Estimates, from a fitted model

# ML-estimated Young's modulus [GPa]; ML-estimated thermal conductivity [W/(cm K)]
BaSm2Ga2O7 = 185 0.026
Ti0.5W0.5C (Fm-3m) = 520 0.36
Zr1.41Ni2Sn1.59 = 183 0.11
CoGe2 = 176 0.33